These calculated values have been blurred a little, so none is exact

{"compound": "ZnO", "space_group": "P63mc", "system": "Co migration by the interstitial mechanism, wurtzite, charge +2, unpaired electrons: 3", "method": "approximate DFT-r2SCAN", "E_mig within the (0 0 1) plane [eV]": 1.05}
{"compound": "anatase TiO2", "space_group": "I41/amd, tetragonal", "system": "diffusion of titanium-site strontium via titanium vacancies, q=-6", "method": "approximate DFT-r2SCAN", "remark": "The guest and the vacancy have formal charges of one sign, so they may repel, and be kept together only by the definition", "energy barrier for migration along [1 0 0] [eV]": 2.15}
{"compound": "Si3N4", "space_group": "P63/m", "system": "Hf migration by the interstitial mechanism, β-phase, charge +2, unpaired electrons: 2", "method": "approximate DFT-r2SCAN", "energy barrier for migration along [0 0 1] [eV]": 0.84}
{"compound": "zinc-blende BN", "space_group": "F-43m, cubic", "system": "diffusion of interstitial antimony, q=-1", "method": "approximate DFT-HSE06", "E_m (3D) [eV]": 5.46}
{"compound": "rhombohedral LiTaO3", "space_group": "R3c, rhombohedral", "system": "diffusion of interstitial vanadium, q=+5", "method": "approximate DFT-HSE06", "remark": "The lowest form's or the saddle's largest moves, in the smaller cell and then in HSE06, add up to over 0.8 Å, so HSE06's value is less sure", "E_m (3D) [eV]": 3.23}
{"compound": "ordered zinc-blende In0.5Ga0.5As", "space_group": "P-4m2, tetragonal", "system": "diffusion of arsenic-site selenium via arsenic vacancies, q=+2", "method": "approximate DFT-HSE06", "remark": "The guest and the vacancy have formal charges of one sign, so they may repel, and be kept together only by the definition", "E_mig within the (0 0 1) plane [eV]": 2.35}
{"compound": "wurtzite BeO", "space_group": "P63mc, hexagonal", "system": "diffusion of interstitial platinum, q=0", "method": "approximate DFT-r2SCAN", "E_mig within the (0 0 1) plane [eV]": 1.38}
{"compound": "α-quartz GeO2", "space_group": "P3121, trigonal", "system": "diffusion of interstitial boron, q=+1", "method": "approximate DFT-r2SCAN", "E_m (3D) [eV]": 2.76}
{"compound": "α-quartz SiO2", "space_group": "P3221, trigonal", "system": "diffusion of interstitial palladium, q=0", "method": "approximate DFT-r2SCAN", "energy barrier for migration along [0 0 1] [eV]": 0.25}
{"compound": "zinc-blende BAs", "space_group": "F-43m, cubic", "system": "diffusion of interstitial cobalt, q=0, unpaired electrons: 1", "method": "approximate DFT-r2SCAN", "E_m (3D) [eV]": 1.47}
{"compound": "GaN", "system": "diffusion of interstitial germanium, q=+4", "method": "approximate DFT-HSE06", "remark": "In r2SCAN a form with the displaced host atom further from the guest, or the host further rearranged, lies up to 0.5 eV below the lowest compact form", "E_mig within the (0 0 1) plane [eV]": 2.03}
{"compound": "WSe2", "space_group": "P63/mmc", "system": "Ar migration by the interstitial mechanism, bulk 2H, charge 0", "method": "approximate DFT-HSE06", "remark": "r2SCAN's barrier changed by -0.32 eV from the smaller supercell to the larger, so it may not be converged in the cell's size", "E_mig within the (0 0 1) plane [eV]": 1.5}
{"compound": "GaP", "system": "diffusion of interstitial cobalt, q=+1, unpaired electrons: 2", "method": "approximate DFT-r2SCAN", "E_m (3D) [eV]": 0.4}
{"compound": "MgO", "system": "diffusion of interstitial chlorine, q=-1", "method": "approximate DFT-HSE06", "E_m (3D) [eV]": 0.81}
{"compound": "hcp Ti", "space_group": "P63/mmc, hexagonal", "system": "diffusion of titanium-site cobalt via titanium vacancies", "method": "approximate DFT-r2SCAN", "remark": "The search reached its limit of time before it had tried every likely hop, so a lower path is likelier than usual", "E_m (3D) [eV]": 0.59}
{"compound": "Ge", "system": "diffusion of germanium-site tin via germanium vacancies, q=-1, unpaired electrons: 1", "method": "approximate DFT-r2SCAN", "remark": "At the lowest form or the saddle a carrier is only weakly bound, and spreads over much of the supercell; The program warned of excitonic_instability at the lowest form or on the highest hop, so an electronic state may not be the lowest", "E_m (3D) [eV]": 0.69}
{"compound": "bixbyite In2O3", "space_group": "Ia-3, cubic", "system": "diffusion of interstitial antimony, q=+5", "method": "approximate DFT-r2SCAN", "remark": "In r2SCAN a form with the displaced host atom further from the guest, or the host further rearranged, lies up to 1.4 eV below the lowest compact form", "E_m (3D) [eV]": 1.89}
{"compound": "bulk 2H-MoS2", "space_group": "P63/mmc, hexagonal", "system": "diffusion of interstitial carbon, q=0", "method": "approximate DFT-r2SCAN", "E_mig within the (0 0 1) plane [eV]": 2.03}
{"compound": "3C-SiC", "space_group": "F-43m, cubic", "system": "diffusion of silicon-site aluminum via silicon vacancies, q=-2, unpaired electrons: 3", "method": "approximate DFT-r2SCAN", "remark": "The lowest form has the vacancy as far from the guest as the definition allows, so they may repel, and be kept together only by the definition; If the spin changes on the way, to 1 unpaired electrons, the barrier in r2SCAN could be as low as 3.68 eV; If the spin changes on the way, to 1 unpaired electrons, the barrier in HSE06 could be as low as 3.61 eV", "E_m (3D) [eV]": 3.49}
{"compound": "rhombohedral YOF", "space_group": "R-3m, rhombohedral", "system": "diffusion of yttrium-site tin via yttrium vacancies, q=-2", "method": "approximate DFT-HSE06", "E_mig within the (0 0 1) plane [eV]": 3.41}
{"compound": "Y2O3", "space_group": "Ia-3", "system": "Hf migration by the vacancy mechanism, bixbyite, on Y's site, paired with a vacancy of Y, charge -2", "method": "approximate DFT-HSE06", "E_m (3D) [eV]": 3.52}
{"compound": "AlN", "system": "diffusion of interstitial lithium, q=+1", "method": "approximate DFT-r2SCAN", "energy barrier for migration along [0 0 1] [eV]": 1.92}
{"compound": "InP", "space_group": "F-43m", "system": "Mg migration by the interstitial mechanism, zinc-blende, charge +2", "method": "approximate DFT-HSE06", "E_m (3D) [eV]": 1.13}
{"compound": "HfO2", "space_group": "P21/c", "system": "S migration by the vacancy mechanism, monoclinic, on O's site, paired with a vacancy of O, charge +2", "method": "approximate DFT-r2SCAN", "E_mig within the (1 0 0) plane [eV]": 2.23}